Properties predicted by machine learning for real and hypothetical materials (not simulated directly).

[ML-r²SCAN] Au2Pd3Sc (space group No. 65): free-carrier plasma frequency = 4.39 eV
[ML-r²SCAN] SnCoTi3 (space group No. 11): free-carrier plasma frequency = 1.78 eV
[ML-r²SCAN] SnCo3Ba4 (space group No. 25): free-carrier plasma frequency = 1.45 eV
[ML-r²SCAN] Pt4Co9Al2Mn6 (space group No. 156): free-carrier plasma frequency = 3.91 eV